Machine-learning estimates, not calculations

Calculations on a pair made of Zn replacing Zr and a F interstitial in m-ZrO₂ with ML-estimated HSE (remark: shallow levels aren't counted) yield a transition level ε(1-/3-) measured from the VBM of 2.01 eV.
With ML-HSE, we obtain for a pair made of Cd replacing Ga and Fe replacing In in InGaZnO₄ (P2/m) (ordered alloy structure) (remark: shallow levels aren't counted) a transition level ε(1+/0) measured from the VBM of 0.34 eV.
With ML-estimated HSE, we obtain for interstitial Co next to interstitial H in bixbyite In2O3 (Ia-3) (remark: shallow levels aren't counted) a transition level ε(3+/2+) measured from the VBM of 1.52 eV.
With surrogate HSE, we obtain for a pair made of Mg replacing W and Ti replacing W in 2H-WSe₂ (remark: shallow levels aren't counted) a transition level ε(1-/2-) measured from the VBM of 0.8 eV.
Calculations on a pair made of Al replacing Ti and C replacing O in tetragonal SrTiO₃ (I4/mcm) with ML-HSE (remark: shallow levels aren't counted) yield a transition level ε(5+/3+) measured from the VBM of 1.96 eV.
Calculations on a pair made of Sr replacing Si and a Cu interstitial in alpha-quartz SiO₂ (P3₂21) with estimated HSE (remark: shallow levels aren't counted) yield a transition level ε(2+/1+) measured from the VBM of 0.54 eV.
Calculations on Lu on C's site next to interstitial Fe in C (Fd-3m) with estimated HSE (remark: shallow levels aren't counted) yield a transition level ε(3+/2+) measured from the VBM of 0.07 eV.
With ML-HSE, we obtain for a pair made of Al replacing Si and Pt replacing Si in 4H-SiC (P6₃mc) (remark: shallow levels aren't counted) a transition level ε(0/1-) measured from the VBM of 0.8 eV.
With ML-HSE, we obtain for interstitial Na next to interstitial O in α-Al2O3 (R-3c) (remark: shallow levels aren't counted) a transition level ε(1+/1-) measured from the VBM of 3.73 eV.
Calculations on a pair made of Mg replacing Si and Sn replacing Si in beta-Si₃N₄ with ML-predicted HSE (remark: shallow levels aren't counted) yield a transition level ε(1-/2-) measured from the VBM of 1.56 eV.
With estimated HSE, we obtain for a pair made of Cd replacing Ga and a N interstitial in GaN (remark: shallow levels aren't counted) a transition level ε(0/1-) measured from the VBM of 2.66 eV.
With ML-HSE, we obtain for a pair made of Nb replacing Hf and P replacing Hf in HfO₂ (Pca2₁) (remark: shallow levels aren't counted) a transition level ε(2-/4-) measured from the VBM of 5.16 eV.
With surrogate HSE, we obtain for a pair made of Ag replacing La and a La monovacancy in rhombohedral LaAlO₃ (remark: shallow levels aren't counted) a transition level ε(3-/4-) measured from the VBM of 1.34 eV.
With ML-estimated HSE, we obtain for a pair made of Mg replacing Si and a Si-on-O antisite defect in ZrSiO₄ (I4₁/amd) (remark: shallow levels aren't counted) a transition level ε(4+/3+) measured from the VBM of 2.22 eV.
Calculations on a pair made of Cu replacing Ga and a N interstitial in GaAs with estimated HSE (remark: shallow levels aren't counted) yield a transition level ε(0/1-) measured from the VBM of 0.23 eV.
With ML-predicted HSE, we obtain for a pair made of Mo replacing Ga and a K interstitial in beta-Ga₂O₃ (C2/m) (remark: shallow levels aren't counted) a transition level ε(3+/2+) measured from the VBM of 1.69 eV.